H17C3Se13NClO [P-1] was studied in ML-r²SCAN+rVV10 shifted to the HSE06 gap, where its Abbe number (νd) equals 7.

La1 Li3 Mg2 O6 [C2/m] was studied in ML-r²SCAN shifted to the HSE06 gap, where its Abbe number (νd) equals 24.

C14H26N4O8W [P1] was studied in ML-r²SCAN+rVV10 shifted to the HSE06 gap, where its Abbe number (νd) equals 36.

Au1 F6 H1 Ra1 [P-1] was studied in ML-r²SCAN shifted to the HSE06 gap, where its Abbe number (νd) equals 52.

Within ML-r²SCAN shifted to the HSE06 gap+SOC, O5 Sn1 Tl1 Y1 [P2_1] is found to have an Abbe number (νd) of 15.

Within ML-r²SCAN+rVV10 shifted to the HSE06 gap, Br1 Fr3 H2 [P-3m1] is found to have an Abbe number (νd) of 19.

Within ML-r²SCAN+U shifted to the HSE06 gap, Cu2 Mn4 O24 P6 Rb1 [P-1] is found to have an Abbe number (νd) of 13.

CaMnF4 [Cmc21] was studied in ML-r²SCAN+U shifted to the HSE06 gap, where its Abbe number (νd) equals 81.

Br8 Cs4 K1 Rb3 [R-3m] was studied in ML-r²SCAN+rVV10 shifted to the HSE06 gap, where its Abbe number (νd) equals 38.

K4SrU3O12 [Im-3m] was studied in ML-r²SCAN shifted to the HSE06 gap+SOC, where its Abbe number (νd) equals 23.

F7 Ir2 K1 [P2_1/c] was studied in ML-r²SCAN+rVV10 shifted to the HSE06 gap, where its Abbe number (νd) equals 20.

Gd3Dy4Bi9Ru4O32 [Cmc21] was studied in ML-r²SCAN shifted to the HSE06 gap+SOC, where its Abbe number (νd) equals 12.

Within ML-r²SCAN shifted to the HSE06 gap, Al2 Ba1 O8 Si2 [P-3m1] is found to have an Abbe number (νd) of 72.

Within ML-r²SCAN+rVV10 shifted to the HSE06 gap, C13H14N4OCl [P2_1] is found to have an Abbe number (νd) of 22.

Cl6 Na3 Y1 [R3] was studied in ML-r²SCAN+rVV10 shifted to the HSE06 gap, where its Abbe number (νd) equals 43.

Within ML-r²SCAN+rVV10 shifted to the HSE06 gap, B2 In2 Se7 [C2/c] is found to have an Abbe number (νd) of 8.

Within ML-r²SCAN shifted to the HSE06 gap+SOC, Cs1 F6 Li1 Pb2 [R-3] is found to have an Abbe number (νd) of 32.

Within ML-r²SCAN shifted to the HSE06 gap, Ga1 O6 S1 Y1 [P-31c] is found to have an Abbe number (νd) of 60.

Within ML-r²SCAN+rVV10 shifted to the HSE06 gap, B4 Cl1 H9 O12 Pt1 [C2/c] is found to have an Abbe number (νd) of 46.

Within ML-r²SCAN shifted to the HSE06 gap+SOC, Cs4 I5 K1 [Immm] is found to have an Abbe number (νd) of 27.

As2 Cs1 F11 Te1 [P2_12_12_1] was studied in ML-r²SCAN+rVV10 shifted to the HSE06 gap, where its Abbe number (νd) equals 50.

Br1 H1 Na2 O1 [Pnma] was studied in ML-r²SCAN shifted to the HSE06 gap+SOC, where its Abbe number (νd) equals 40.

Within ML-r²SCAN shifted to the HSE06 gap, Fr1 I2 K1 O8 [R-3m] is found to have an Abbe number (νd) of 36.

Cu4 Ge3 O12 Si1 [Pmm2] was studied in ML-r²SCAN+rVV10 shifted to the HSE06 gap, where its Abbe number (νd) equals 30.

B2 Be2 F4 H3 N3 [R3] was studied in ML-r²SCAN+rVV10 shifted to the HSE06 gap, where its Abbe number (νd) equals 66.

Within ML-r²SCAN+U shifted to the HSE06 gap, Ge1 I4 Sr1 [I4/mcm] is found to have an Abbe number (νd) of 8.

Within ML-r²SCAN shifted to the HSE06 gap, beta-AlF3 is found to have an Abbe number (νd) of 130.

Within ML-r²SCAN+rVV10 shifted to the HSE06 gap, Br3 H1 Mg1 [Pna2_1] is found to have an Abbe number (νd) of 36.

Ge1 Rb3 Te3 [C2/m] was studied in ML-r²SCAN+rVV10 shifted to the HSE06 gap, where its Abbe number (νd) equals 6.2.

C16H18Cl2O3 [P2_1] was studied in ML-r²SCAN+rVV10 shifted to the HSE06 gap, where its Abbe number (νd) equals 31.

La7 Mo4 Nb3 O30 [P-1] was studied in ML-r²SCAN with independent particles and HSE06's gap, where its Abbe number (νd) equals 28.

H6 Hf1 Sr1 [Fm-3m] was studied in ML-r²SCAN shifted to the HSE06 gap, where its Abbe number (νd) equals 14.